Predictions of a model fitted to DFT for possibly hypothetical materials (not calculations)

[an ML model of a calculation of effective masses (r2SCAN on HSE06's structure, without spin-orbit coupling)] Mg₂N₄SbY [#31]: direction-averaged hole mass = 2.17 m_e
[ML-r2SCAN+rVV10] BaKS₄Ta [#11]: effective mass of a hole (m*h) = 1.39 m_e
[ML-DFT (r2SCAN)] Ca₃O₆Te [#206]: effective mass of a hole (m*h) = 5.5 m_e
[ML-DFT (r2SCAN)] Sr2MnMoO6 [P21/c]: effective mass of a hole (m*h) = 3.7 m_e
[ML-r2SCAN+U+rVV10] Fe₃Li₄Ni₃O₁₆W₂ [#8]: effective mass of a hole (m*h) = 3.8 m_e
[ML-DFT (r2SCAN)] Ag₇S₆Ta [#157]: effective mass of a hole (m*h) = 1.45 m_e
[ML-r2SCAN+rVV10] AgLiSnTe₄Zn [#5]: effective mass of a hole (m*h) = 0.53 m_e
[ML-r2SCAN+rVV10] InKSe₂ [#122]: effective mass of a hole (m*h) = 0.71 m_e
[ML-r2SCAN+rVV10] C14H12N4PbS2 [Pc]: effective mass of a hole (m*h) = 4.4 m_e
[ML-DFT (r2SCAN)] F₆KNaTe [#149]: effective mass of a hole (m*h) = 14.7 m_e
[ML-r2SCAN+U] Cr₂GaO₇Sr₂Y [#46]: effective mass of a hole (m*h) = 2.08 m_e
[ML-DFT (r2SCAN)] F₆GaRb₂Tl [#225]: effective mass of a hole (m*h) = 1.40 m_e
[ML-hybrid DFT (HSE06)] Ba₆Mo₃O₁₄ [#143]: effective mass of a hole (m*h) = 14.3 m_e
[ML-r2SCAN+rVV10] C14H16N2O4 [Pc]: effective mass of a hole (m*h) = 7.7 m_e
[ML-DFT (r2SCAN)] NbO₄Tl₃ [#10]: effective mass of a hole (m*h) = 0.98 m_e
[ML-r2SCAN, averaged at 300 K, over all directions] Ir₂O₉Ra₃ [#167]: direction-averaged hole mass = 6.1 m_e
[ML-DFT (r2SCAN)] B₄F₁₆LaNa [#63]: effective mass of a hole (m*h) = 19.9 m_e
[ML-r2SCAN+rVV10] ClI₃U [#12]: effective mass of a hole (m*h) = 8.1 m_e
[ML-DFT (r2SCAN)] Nd2ZnZrS6 [Cmmm]: effective mass of a hole (m*h) = 0.73 m_e
[ML-DFT (r2SCAN)] CsHgAlSe3 [P21/c]: effective mass of a hole (m*h) = 1.96 m_e
[ML-DFT (r2SCAN)] B₂LuO₆Sc [#148]: effective mass of a hole (m*h) = 1.94 m_e
[ML-r2SCAN+rVV10] C₂₀H₂₄Cl₄S₂O₄Pd [#2]: effective mass of a hole (m*h) = 14.2 m_e
[ML-DFT (r2SCAN)] CsK₂Nd₃Se₄Te₂ [#3]: effective mass of a hole (m*h) = 0.70 m_e
[ML-r2SCAN+rVV10] Li6Ag3AsP2 [Pnma]: effective mass of a hole (m*h) = 0.34 m_e
[ML-DFT (r2SCAN)] CuHS₅SeTl [#11]: effective mass of a hole (m*h) = 2.27 m_e
[ML-r2SCAN+rVV10] Br₃ClPdTl₂ [#38]: effective mass of a hole (m*h) = 0.67 m_e
[ML-r2SCAN+rVV10] C9H17NO4 [P21]: effective mass of a hole (m*h) = 10.7 m_e
[ML-r2SCAN+rVV10, without spin-orbit coupling, averaged at 300 K, over all directions] NaLi2CeSb2 [P-3m1]: direction-averaged hole mass = 1.21 m_e
[ML-DFT (r2SCAN)] Ga4Hf3O12 [C2/m]: effective mass of a hole (m*h) = 4.4 m_e
[ML-r2SCAN+rVV10] C₁₂H₈AgN₃O₅ [#2]: effective mass of a hole (m*h) = 9.6 m_e
[ML-DFT (r2SCAN)] Cu₂SSe₃Y₂ [#5]: effective mass of a hole (m*h) = 0.84 m_e
[ML-r2SCAN+U] Na₃O₈Rh₃V [#5]: effective mass of a hole (m*h) = 7.0 m_e